Machine-learning estimates, not calculations

formula & space group & system & theory & remark & result \\
\hline
theta-alumina & - & N on the O site neighboring an interstitial Na atom ($\mathrm{N_{O}}$–$\mathrm{Na_{i}}$) & surrogate HSE06 & - & E$_{b}$ (($\mathrm{N_{O}}$-$\mathrm{Na_{i}}$)$^{••}$ formed from $\mathrm{N_{O}}^{•}$ + $\mathrm{Na_{i}}^{•}$, > 0 is attractive) -0.53 eV \\
zinc telluride (ZnTe) & - & $\mathrm{Va_{Te}}$-mediated $\mathrm{C_{Te}}$ diffusion, neutral & estimated r2SCAN & - & migration barrier 1.92 eV \\
wurtzite ZnO & P63mc & Ag on Zn's site next to Ta on Zn's site & ML-predicted HSE06 & - & E$_{b}$ (($\mathrm{Ag_{Zn}}$-$\mathrm{Ta_{Zn}}$)$^{•}$ formed from $\mathrm{Ag_{Zn}}$′ + $\mathrm{Ta_{Zn}}^{••}$, > 0 is attractive) 1.11 eV \\
4H-silicon carbide & P6$_{3}$mc, no. 186 & Ge on the Si site neighboring an interstitial H atom ($\mathrm{Ge_{Si}}$–$\mathrm{H_{i}}$) & estimated HSE06 & - & E$_{b}$ (($\mathrm{Ge_{Si}}$-$\mathrm{H_{i}}$)′ formed from $\mathrm{Ge_{Si}}^{×}$ + $\mathrm{H_{i}}$′, > 0 is attractive) -0.02 eV \\
zinc-blende Si$_{0.5}$Ge$_{0.5}$ & F$\bar{4}$3m, no. 216 & Ag on the Ge site neighboring a vacant Si site (AgGe–VSi), alloy in an ordered configuration & ML-HSE06 & - & E$_{b}$ (($\mathrm{Ag_{Ge}}$-$\mathrm{Va_{Si}}$)$^{•}$ formed from $\mathrm{Ag_{Ge}}^{×}$ + $\mathrm{Va_{Si}}^{•}$, > 0 is attractive) 1.81 eV \\
monoclinic ZrO2 & P21/c & Li on Zr's site next to Y on Zr's site & surrogate HSE06 & shallow levels aren't counted & (-2/-1) CTL below the CBM 3.83 eV \\
ferroelectric orthorhombic hafnium oxide & - & In on the Hf site neighboring an interstitial Cr atom ($\mathrm{In_{Hf}}$–$\mathrm{Cr_{i}}$) & ML-estimated HSE06 & shallow levels aren't counted & (-3/-2) CTL above the VBM 5.45 eV \\
h-boron nitride & - & Ti on the B site neighboring a vacant B site (TiB–VB) & surrogate HSE06 & - & E$_{b}$ (($\mathrm{Ti_{B}}$-$\mathrm{Va_{B}}$)$^{•}$ formed from $\mathrm{Ti_{B}}^{•}$ + $\mathrm{Va_{B}}^{×}$, > 0 is attractive) 2.42 eV \\
gallium nitride (GaN) & - & Sc on the Ga site neighboring an interstitial Cu atom ($\mathrm{Sc_{Ga}}$–$\mathrm{Cu_{i}}$) & ML-predicted HSE06 & shallow levels aren't counted & (+1/+2) CTL above the VBM 0.62 eV \\
silicon (Si) & - & interstitial Co atom neighboring an interstitial Mn atom ($\mathrm{Co_{i}}$–$\mathrm{Mn_{i}}$) & estimated HSE06 & - & E$_{b}$ (($\mathrm{Co_{i}}$-$\mathrm{Mn_{i}}$)$^{••}$ formed from $\mathrm{Co_{i}}^{•}$ + $\mathrm{Mn_{i}}^{•}$, > 0 is attractive) 0.06 eV \\
tetragonal hafnium silicate (HfSiO$_{4}$) & I4$_{1}$/amd, no. 141 & interstitial Ar diffusion, zircon-type, neutral & estimated r2SCAN & - & migration barrier 0.19 eV \\
α-quartz SiO2 & P3221 & Se on O's site next to interstitial Cu & ML-predicted HSE06 & - & E$_{b}$ (neutral pair from neutral constituents, > 0 is attractive) 0.7 eV \\